Rough figures, taken from calculations and perturbed at random

monoclinic ZrO2 [P21/c], La on Zr's site next to Nb on Zr's site; approximate HSE06; ε(+1/0) − E_V 0.07 eV
wurtzite GaN, H atom at an interstitial site; approximate HSE06; +1/-1 level, VBM-referenced 3.06 eV
HfZrO4 [Pc], complex of the Ta_Hf substitutional defect and a single F atom replacing O at nearest-neighbour separation, an ordered alloy; approximate HSE06; ε(+1/-2) referenced to the valence band edge 4.45 eV
α-quartz SiO2 [P3221], substitutional Sn on the Si site and substitutional C on the Si site side by side; approximate HSE06 (remark: the host may rearrange around C_Si–Sn_Si(-1)); location of ε(0/-1) above the valence band edge 5.67 eV
α-Al2O3 [R-3c], N atom occupying an O site beside Ga on the Al site; approximate HSE06; thermodynamic +3/+2 level above the valence band 1.24 eV
polar orthorhombic HfO2, C in place of one O atom next to F replacing an O atom; approximate HSE06; ε(+2/+1) above the valence band maximum 2.76 eV
4H-SiC, interstitial C atom with S occupying one C site as its nearest neighbour; approximate HSE06 (remark: S_C–C_i(+3) is lower with its parts further apart; the host may rearrange around S_C–C_i(+3); S_C–C_i(+2) is lower with its parts further apart); E(+3/+2) − E_VBM 0.5 eV
wurtzite AlN, B on Al's site next to B on Al's site; approximate HSE06; location of ε(+1/0) above the valence band edge 1.73 eV
diamond cubic Si [Fd-3m], single Au atom replacing Si paired with the C_i defect at nearest-neighbour distance; approximate HSE06 (remark: Au_Si–C_i(-1) can rearrange into a lower defect; Au_Si–C_i can rearrange into a lower defect); transition level above valence band (0/-1) 0.66 eV
bixbyite In2O3, N occupying one O site directly beside W at a site normally held by In; approximate HSE06 (remark: the host may rearrange around N_O–W_In(+5); N_O–W_In(+5) may not be converged); +5/+4 ionization level above the VBM 0.24 eV
anatase (TiO2), Al_Ti-Nb_Ti pair; approximate HSE06 (remark: the host may rearrange around Al_Ti–Nb_Ti(+2)); E(+2/+1) − E_VBM 0.68 eV
sinoite (Si2N2O), vacant Si site; approximate HSE06 (remark: v_Si(-3) may not be converged; v_Si(-4) may not be converged; v_Si can rearrange into a lower defect); -3/-4 level, VBM-referenced 4.55 eV